{"formula": "monoclinic As1 Be1 Bi1 Cs4", "sg": "P2₁/m, no. 11", "case": "Li_Cs center", "xc": "ML-HSE06", "remark": "further charges may be stable", "transition level above valence band (0/-1) [eV]": 1.3}
{"formula": "tetragonal Cd1 Ge1 P2", "sg": "I4̄2d, no. 122", "case": "S_P center", "xc": "ML-HSE06", "remark": "further charges may be stable", "transition level above valence band (0/-1) [eV]": 1.4}
{"formula": "monoclinic Al2 La4 O9", "sg": "P2₁/c, no. 14", "case": "Pd_Al center", "xc": "ML-HSE06", "remark": "further charges may be stable", "transition level above valence band (0/-1) [eV]": 2.8}
{"formula": "trigonal Mn1 S4 Zn3", "sg": "P321, no. 150", "case": "Zn_S center", "xc": "ML-r2SCAN+rVV10 with HSE06 band edges", "remark": "further charges may be stable", "transition level above valence band (0/-1) [eV]": 2.6}